README: all listed values are machine-learned estimates of what the stated method would give and should not be cited as calculations or measurements. Some random noise has been added.

Q: What is the surrogate HSE06 hybrid DFT E_b (isolated defects minus complex) for neutral pair from neutral constituents for a Ni substitutional on Al complexed with a Si substitutional on O (NiAl–SiO) in corundum (Al2O3)? A: 4.15 eV.
In this work, the work of separation for ZrO2-ended BaZrO₃(001) covered first with oxygen at a coverage of 0.44 ML and then with Ta(110) (remark: not checked against measurements) at the surrogate r2SCAN meta-GGA level is 0.76 J/m².
What does surrogate r2SCAN+rVV10 give for the work of separation (relaxed, with the impurity staying on whichever surface gives the lower energy) of the Os(0001)-on-B-ended ScB₂(0001) interface carrying an amount of nitrogen equivalent to 3/4 ML (remark: this method has passed no lab check, and failed one on pairs that react)? 1.6 J/m².
With surrogate r2SCAN+rVV10, the impurity-modified work of separation for Ba(110) deposited over 8.9e14 atoms/cm² of hydrogen on TiN(110) (remark: this method has passed no lab check, and failed one on pairs that react) is 2.6 J/m².
